{"compound": "CsHf4S8", "space_group": "R-3m, #166", "method": "ML-r2SCAN+rVV10", "ΘD [K]": 209}
{"compound": "CaGa2Zn2", "space_group": "P-4, #81", "method": "ML-r2SCAN meta-GGA", "ΘD [K]": 307}